Properties predicted by machine learning (not first-principles results).

Crystal; Space group; Theory; Remark; Result
interface of AlGaAs (Al content 18.75%) with GaAsSb (Sb content 6.25%), strained to GaAs (001); -; ML-HSE06 + spin-orbit coupling; this method failed a lab check; valence band offset Ev(first layer) − Ev(second layer) -0.23 eV
monoclinic Sc4RhAg3; #10; ML-r2SCAN; -; resistivity ρ at 300 K 26.8 μΩ·cm
triclinic Ca2Co3O8; #2; ML-HSE06; -; predicted energy gap 2.58 eV
amorphous Ge61Sb3Se24Te12; -; ML-r2SCAN; a learned potential made the glass; static k value 24.6
triclinic Sr8MgHg7Se16; #2; ML-r2SCAN; -; high-frequency dielectric constant ε∞ (r2SCAN) 6.10
amorphous Al32.4Y7.6O60; -; ML-r²SCAN with HSE06's shift; "a learned potential made the glass; this method failed a lab check"; predicted optical band gap (Tauc) 5.81 eV
monoclinic Gd2TiO5 (001); #11; ML-r2SCAN; -; E_vac − E_VBM 5.64 eV
tetragonal CdMg3Te4 (102); #121; an ML model of the study of adsorption in HSE06 (starting from r²SCAN+rVV10's structures); -; HSE06 ΔE_ads(S) 0.40 eV